However they are worded, all statements below give machine-learned estimates of the named method's results, not calculations or measurements. Some random noise has been added.

Question: For RuAl(110) in contact with rutile-type IrO2(110) across an interface containing 13.3 atoms of Cl per square nanometre (remark: not checked against measurements), what is the work of adhesion (energy per area to part the interface into relaxed surfaces, leaving the impurity where the energy is lower) in surrogate r2SCAN? Answer: 1.7 J/m².
With surrogate r2SCAN, the work of separation (relaxed, with the impurity staying on whichever surface gives the lower energy) for baddeleyite-type HfO2(111) covered first with an amount of C equivalent to 1.00 ML and then with Hf(0001) (remark: not checked against measurements) is about 0.0 J/m².
According to surrogate r2SCAN, the impurity-modified work of separation for Pb(001) on Si-ended Mo3Si(110) (A15 structure) with C at 0.75 monolayer coverage where the two meet (remark: not checked against measurements) equals 1.0 J/m2.
For N-ended TaN(10-12) (tungsten carbide structure) coated with TiN(001), with an amount of Mn equivalent to 0.10 ML at the boundary (remark: not checked against measurements), the surrogate r2SCAN work of separation after relaxation is 0.6 J/m².
The surrogate r2SCAN film-substrate work of separation (including relaxation, with the impurity remaining on the surface where it is more stable) for the Ir(111)/ZnO(10-10) (wurtzite structure) interface with 8.0e14 N atoms per square centimetre (remark: not checked against measurements) is 0.49 J/m².
With exchange and correlation described by surrogate r2SCAN+rVV10, the film-substrate work of separation (including relaxation, with the impurity remaining on the surface where it is more stable) for Al(111) on MoSi2(101) (molybdenum disilicide structure) with 4.9e14 S atoms per square centimetre between them (remark: this method has passed no lab check, and failed one on pairs that react) is 1.26 J/m2.
System: the Ru(0001)/Si3N4(10-10) (β-silicon nitride structure) interface after the addition of Cl at a coverage of 0.57 ML (remark: not checked against measurements); functional: surrogate r2SCAN; relaxed work of separation: 0.6 J/m².
If you need the relaxed separation energy per unit area for rhombohedral MoB2-type MoB2(10-14) covered first with P impurities at 2.9e14 cm⁻² and then with Au(001) (remark: this method has passed no lab check, and failed one on pairs that react), surrogate r2SCAN+rVV10 gives 2.1 J/m2.
The short answer is that the surrogate r2SCAN+rVV10 relaxed interfacial work of separation for the Ag(111)-on-baddeleyite-type HfO2(111) interface carrying P at a coverage of 0.29 ML (remark: this method failed a lab check: a work of adhesion's change between two substrates) is 0.7 J/m².
What does surrogate r2SCAN+rVV10 give for the relaxed separation energy per unit area of an interface holding 8.7e14 Cl atoms per square centimetre between Bi(0001) and Al-ended V2AlC(0001) (211 MAX structure) (remark: this method has passed no lab check, and failed one on pairs that react)? 0.6 J/m2.
At the surrogate r2SCAN level, the relaxed interfacial work of separation for the Pt(111)-on-delafossite-type PtCoO2(01-12) interface carrying 11.6 S atoms per square nanometre (remark: not checked against measurements) is 0.83 J/m².
At the surrogate r2SCAN+rVV10 level, the relaxed work of separation for an interface holding S at a dose of 8.0e14 cm^-2 between W(110) and Si-ended FeSi-type CoSi(111) (remark: this method has passed no lab check, and failed one on pairs that react) is 1.74 J/m².
The surrogate r2SCAN number for the work of separation of a film of Pt(111) on YOF(0001) (rhombohedral oxyfluoride structure) with 3.5 H atoms per square nanometre at the interface (remark: not checked against measurements) is about 0.2 J/m2.
We report the surrogate r2SCAN+rVV10 relaxed work of adhesion for tugarinovite-type WO2(111) coated with Pb(001), with S at 7.3 atoms per nm² at the boundary (remark: this method has passed no lab check, and failed one on pairs that react) as about 1.13 J/m².
The predicted relaxed work of separation for the interface between Sn(100) and HfGeO4(001) (scheelite structure) containing a sheet density of 1.2e15 Ti atoms per cm² (remark: not checked against measurements), using surrogate r2SCAN, is 2.4 J/m2.
Estimated relaxed adhesion energy (work per area to split the interface, minimized over which surface keeps the impurity) for CuAu(101) in contact with HfO2(101) (tetragonal zirconia structure) across an interface containing 3.3 atoms/nm² of C (remark: this method failed a lab check: a work of adhesion's change between two substrates) (surrogate r2SCAN+rVV10): about 1.0 J/m2.
Based on surrogate r2SCAN+rVV10, the work of separation for the Pb(001)/NiSi(111) (MnP structure) interface with 1.22 ML of O (remark: this method has passed no lab check, and failed one on pairs that react) is estimated at 0.6 J/m².
With exchange and correlation described by surrogate r2SCAN, the relaxed film-substrate work of separation for the Tl(0001)/TaN(110) (rock salt structure) interface after the addition of S at 4.9 atoms per nm² (remark: not checked against measurements) is 0.85 J/m².
